{"compound": "Zn₂InTaAs₄ (010)", "space_group": "Pmn2₁", "system": "from the bulk band edges", "method": "ML-r2SCAN meta-GGA", "ionization potential [eV]": 5.17}